Surrogate-model predictions for possibly hypothetical materials (not calculations).

ML-HSE06 run on Lu2Hf2O5Se2 in I41/amd, V on Lu's site (remark: further charges may be stable) finished: acceptor ionization energy (-/0) = 1.30 eV
ML-HSE06 run on brownmillerite-type Ca2Al2O5, Cr substitutional on Al (remark: further charges may be stable) finished: acceptor ionization energy (-/0) = 4.27 eV
ML-DD-RSH-CAM run on ZnBeS2 in P3m1, No. 156, S monovacancy (remark: further charges may be stable) finished: acceptor ionization energy (-/0) = 3.85 eV
ML-r2SCAN with HSE06 band edges run on GaTaO4 in C2/m, No. 12, Ta self-interstitial (remark: further charges may be stable) finished: acceptor ionization energy (-/0) = 4.75 eV
ML-DD-RSH-CAM run on Sr3Si4W2O17 in I41/a, No. 88, H interstitial (remark: further charges may be stable) finished: acceptor ionization energy (-/0) = 6.20 eV
ML-r2SCAN with HSE06 band edges run on MgP2O6 in C2/c, interstitial Mg (remark: further charges may be stable) finished: acceptor ionization energy (-/0) = 6.58 eV
ML-DD-RSH-CAM run on Y3AlO6 in Cmc21, Mg on Al's site (remark: further charges may be stable) finished: acceptor ionization energy (-/0) = 1.95 eV
ML-r2SCAN with HSE06 band edges run on BaWO4 in I41/a, No. 88, Nb substitutional on W (remark: further charges may be stable) finished: acceptor ionization energy (-/0) = 1.78 eV
ML-HSE06 run on CdZn4Se4S in Imm2, No. 44, Ni substitutional on Cd (remark: further charges may be stable) finished: acceptor ionization energy (-/0) = 1.80 eV
ML-HSE06 run on Li3SbO4 in P2/c, No. 13, C substitutional on O (remark: further charges may be stable) finished: acceptor ionization energy (-/0) = 3.22 eV
ML-DD-RSH-CAM run on SiO2 in Cc, No. 9, N substitutional on O (remark: further charges may be stable) finished: acceptor ionization energy (-/0) = 6.03 eV
ML-r2SCAN+rVV10 with HSE06 band edges run on KTlIn2Se4 in I422, No. 97, K monovacancy (remark: further charges may be stable) finished: acceptor ionization energy (-/0) = 0.13 eV